Task: estimate the ML-r²SCAN+rVV10 result for KBaSbS$_4$ (P2$_1$/m).
Answer: formation energy per atom -1.25 eV per atom

Task: estimate the ML-r²SCAN with HSE06 band edges result for a VPt contact to AlGaSb$_2$ (001) (remark: this method failed a lab check).
Answer: φ$_{Bn}$ 0.58 eV